Rough figures, taken from calculations and perturbed at random.

Within the approximate LDA (Quantum ESPRESSO, on a learned potential's structure) approximation, the segregation energy per point defect for a Σ9(114) grain boundary in Ir with P in hole 1 and H in hole 3 takes the value -1.12 eV.
The approximate r2SCAN (Ansatz, on a learned potential's structure, coarse mesh) number for the segregation energy per point defect of the Ru grain boundary on (10-12) with interstitial hole 1 occupied by O is about -2.0 eV.
If approximate r2SCAN is used for the Rh Σ11(113) grain boundary with O at interstitial site 1, the resulting segregation energy per point defect is about -0.71 eV.
The approximate r2SCAN (VASP, on a learned potential's structure, cutoff ev: 450, mesh ang: 24) number for the segregation energy per point defect of a Σ5(310) iridium grain boundary (2-fold cell) with sulfur segregated to interstitial site 1 and nitrogen to the spacious substitutional site is -1.59 eV.
Modelling a Σ27(115) grain boundary in Cu, second form, with O for its roomy atom with approximate r2SCAN, one finds that the segregation energy per point defect is about -1.0 eV.
Approximate r2SCAN (VASP, on a learned potential's structure, coarse mesh) | a Σ11(113) grain boundary in Mo with B in hole 1 | segregation energy per point defect | about -3.44 eV
The table lists the approximate r2SCAN (Ansatz, on a learned potential's structure, coarse mesh) segregation energy per point defect for a Σ5(210) grain boundary in Cu with C at interstitial site 1 (2-fold supercell) as -1.1 eV.
The approximate r2SCAN prediction for the segregation energy per point defect of a Σ19(116) grain boundary in Cu with C in hole 1 and C in hole 3 and C for its roomy atom is about -0.66 eV.
The approximate HSE06 (VASP, on a learned potential's structure, coarse mesh) data give the segregation energy per point defect for the Mo Σ11(113) grain boundary with C at interstitial site 2 as about -2.8 eV.
